| formula | symmetry | case | functional | remark | result |
|---|---|---|---|---|---|
| FeF2 (110) (P4_2/mnm) deposited on MgF2 (100) (P4_2/mnm) | - | - | ML-r²SCAN+rVV10 | - | minimum distance across the interface d_min 2.0 angstrom |
| rhombohedral Sc8P3S4Se | R-3m | - | ML-r²SCAN | - | ρ × λ (best axis) 15 ×10⁻¹⁶ Ω m² |
| monoclinic SrAlSiO4(OH) | P2_1/c | - | ML-r²SCAN | - | speed of sound (transverse waves) 4.2 km/s |
| monoclinic Sc2YThP4 | P2/m | - | ML-r²SCAN | - | longitudinal elastic wave velocity (v_l) 6.0 km/s |
| orthorhombic Sr4Ca2Y2ScAg24 | Fmm2 | - | ML-r²SCAN | - | imaginary part of the interband dielectric function at 3 eV 4.3 |
| trigonal AmBr2 | P-3m1 | - | ML-r²SCAN+rVV10 and r²SCAN | - | electron Fröhlich parameter α_e 1.6 |
| Hf9S2 | I41/amd | - | ML-r²SCAN | - | elastic stiffness C33 210 GPa |
| monoclinic La2FeSe4 | P2_1 | - | ML-r²SCAN+rVV10 | - | net spin moment 0.00 μB per atom |
| orthorhombic MnAl3Ga12Sn4Pd4 | Pmmn | - | ML-r²SCAN | - | imaginary part of the interband dielectric function at 2 eV 32 |
| tetragonal CaY4Ga7Ru3 | I4/mmm | - | ML-r²SCAN | - | SOC-corrected cohesive energy 4.3 eV per atom |
| Li2Mg2(SO4)3 | Pbcn | Cl on O's site, in the growth that favours it most | ML-r²SCAN with HSE06 band edges | further charges may be stable | defect formation energy ΔH_D,q (q = +1, E_F = E_V) -1.1 eV |
| monoclinic SrFe3(V2O7)2 | P2_1/c | - | ML-r²SCAN+U | - | elastic stiffness C11 154 GPa |